rhombohedral Au3 S3 Sb1 (space group R3c)
functional: ML-DFT (r2SCAN)
maximum TSM electromechanical coupling k²: 2.8 %

orthorhombic Ag8 Ra4 S16 Si1 Sn3 (space group I222)
functional: ML-DFT (r2SCAN)
maximum TSM electromechanical coupling k²: 0.8 %

BaAg2SnS4 (space group I222)
functional: ML-DFT (r2SCAN)
maximum TSM electromechanical coupling k²: 0.2 %

monoclinic Ba2 F6 O1 V1 (space group Cc)
functional: ML-r2SCAN+U and HSE06
maximum TSM electromechanical coupling k²: 4.0 %